A fitted model's guesses for materials that may not exist (not simulated directly).

We ran ML-DFT (r2SCAN) on Mg2Rh9C in P4/mmm, tetragonal and found that its resistivity times mean free path along worst axis is 10.6 ×10⁻¹⁶ Ω m².
When Rb2Rh3O8 in C2/m, monoclinic is calculated with ML-DFT (r2SCAN), the cohesive energy is 4.16 eV/atom.
When LaSn7Sb7PbS4O16 in P-3m1 is calculated with ML-r2SCAN+rVV10, the gap slope with pressure is -133 meV/GPa.
When CdAl2S4 in I-4 (at 300 K) is calculated with ML-DFT (r2SCAN), the tunnelling percent of conductivity is 1.4.
When TaW6Mo in P4/mmm, tetragonal is calculated with ML-DFT (r2SCAN), the states at Fermi level is 0.352 per eV per atom.
We ran ML-DFT (r2SCAN) on Ca3Sc2(PdO3)6 in R-3c, rhombohedral and found that its mean phonon frequency is 377 cm-1.
When RbKRe2O8 in P-3m1, trigonal is calculated with ML-r2SCAN shifted to the HSE06 gap, the onset of direct absorption at 1 per μm is 5.99 eV.
We ran ML-DFT (r2SCAN) on Mo3Ta in Pm-3n, cubic and found that its permittivity at 633 nm (ε1) is -3.3.
When MgTi2O2(AsO4)2 in P2_1/c, monoclinic is calculated with ML-DFT (r2SCAN), the predicted gap slope with log volume is -0.77 eV.
We ran ML-DFT (r2SCAN) on Cs2RbAlF6 in Fm-3m, cubic and found that its density is 4.45 g/cm³.
We ran ML-r2SCAN+rVV10 on C18H17Cl2BrO5 in P1, triclinic and found that its Young's modulus is 12.6 GPa.
When InGaNi6Sb2Ir2S2 in R-3m, rhombohedral is calculated with ML-DFT (r2SCAN), the largest atomic moment is 0.253 μB.
We ran ML-DFT (r2SCAN) on Ca4Cu7P4PtRh8 in P4/mmm, tetragonal and found that its universal anisotropy index is 0.33.
When Ca8InGa2 in C2/m, monoclinic is calculated with ML-DFT (r2SCAN), the cohesive energy is 2.61 eV/atom.
When Y6Zn5Co5NiRh3 in P-3m1, trigonal is calculated with ML-DFT (r2SCAN), the interband ε2 (0.5 eV) is 77.
When YPt2Ga4 in Cm, monoclinic is calculated with ML-DFT (r2SCAN), the elastic constant (C12) is 89 GPa.